Surrogate-model predictions

[ML-estimated r2SCAN+rVV10] film of Ni3C(10-14) on Zr5Al3C(10-10): work of interfacial separation = 4.58 J/m^2
[ML-estimated r2SCAN+rVV10] film of Ni3Se2(11-20) on SiC(111)A [F-43m] (remark: this method failed a lab check: work of separation): work of interfacial separation = 3.67 J/m^2
[ML-estimated r2SCAN+rVV10] film of Nb3Se4(10-10) on LaH2(111): work of interfacial separation = 1.39 J/m^2
[ML-estimated r2SCAN+rVV10] film of Ca(110) on Mg(10-11): work of interfacial separation = 1.12 J/m^2
[ML-estimated r2SCAN+rVV10] P-3m1 PdTe2(0001) on P4/mmm FePt(101): work of interfacial separation = 1.85 J/m^2
[ML-estimated r2SCAN+rVV10] Cmcm NiB(010) on P213 CoSi(100): work of interfacial separation = 2.87 J/m^2
[ML-estimated r2SCAN+rVV10] film of Hf5Si3(0001) on NiS(11-20): work of interfacial separation = 3.56 J/m^2
[ML-estimated r2SCAN+rVV10] I4/mcm Ta2Si(101) on P4mm PbTiO3(100) (remark: this method failed a lab check: work of separation): work of interfacial separation = 2.38 J/m^2
[ML-estimated r2SCAN+rVV10] Fd-3m Si(100) on I4/mmm Sr2TiO4(001): work of interfacial separation = 2.13 J/m^2
[ML-estimated r2SCAN+rVV10] film of Sc3InN(110) on TbHg(100): work of interfacial separation = 2.61 J/m^2
[ML-estimated r2SCAN+rVV10] Cmcm ZrSi2(001) on P6/mmm NbAu2(10-10): work of interfacial separation = 3.65 J/m^2
[ML-estimated r2SCAN+rVV10] Pm-3m AuZn(100) on Fm-3m NdSb(100): work of interfacial separation = 1.7 J/m^2
[ML-estimated r2SCAN+rVV10] film of AlB2(0001) on polar orthorhombic ZrO2(110) (remark: this method failed a lab check: work of separation): work of interfacial separation = 1.51 J/m^2
[ML-estimated r2SCAN+rVV10] film of Mo(111) on hexagonal CdSe(0001)A (remark: this method failed a lab check: work of separation): work of interfacial separation = 2.32 J/m^2
[ML-estimated r2SCAN+rVV10] film of ZrSi(111) on CuAl(11-2): work of interfacial separation = 2.62 J/m^2
[ML-estimated r2SCAN+rVV10] film of CaCrO4(110) on Na3OCl(100): work of interfacial separation = 0.82 J/m^2
[ML-estimated r2SCAN+rVV10] film of W2C(101) on Au(111): work of interfacial separation = 3.47 J/m^2
[ML-estimated r2SCAN+rVV10] film of CaAg(001) on K2PtS2(011) (remark: this method failed a lab check: work of separation): work of interfacial separation = 0.63 J/m^2
[ML-estimated r2SCAN+rVV10] film of FeSe2(010) on LaYO3(001): work of interfacial separation = 0.87 J/m^2
[ML-estimated r2SCAN+rVV10] Fm-3m CrN(100) on Fm-3m LiI(100): work of interfacial separation = 0.42 J/m^2
[ML-estimated r2SCAN+rVV10] Imma Zn2SnO4(100) [spinel (110)] on Fm-3m PbS(110): work of interfacial separation = 1.34 J/m^2
[ML-estimated r2SCAN+rVV10] film of Ru2Si(010) on Na(110): work of interfacial separation = 1.53 J/m^2
[ML-estimated r2SCAN+rVV10] Fd-3m YRh2(111) on Pm-3m YMg(110): work of interfacial separation = 2.89 J/m^2
[ML-estimated r2SCAN+rVV10] interface between Ga(010) and Ti-terminated Mn5Si3-structured Ti5Si3(10−11) (remark: this method has passed no lab check, and failed one on pairs that react): work of separation (WoS) = 3.11 J/m^2